Properties predicted by machine learning for possibly hypothetical materials

YMgNi(10-10) surface [P-62m, hexagonal]
functional: ML-r²SCAN
vacuum work function: 3.0 eV